monoclinic CoPt$_{3}$Ge$_{4}$(210) slab in Pm; an ML model of the study of adsorption in HSE06+D4 (starting from r2SCAN's structures); S adsorption energy (HSE06+D4) -1.04 eV
MgGeN$_{2}$(010) [Pna2$_{1}$]/BaTiO$_{3}$(010) [Amm2] heterostructure; ML-r2SCAN+rVV10 with HSE06 band edges; valence-band offset (film minus the substrate) 1.62 eV